* Ni(001) on BaF2(111) (fluorite structure): ML-r2SCAN+rVV10 with HSE06 band edges n-SBH 3.23 eV
* AlV2TaO4 (space group P63/mmc): ML-DFT-PBEsol shear modulus μ 127 GPa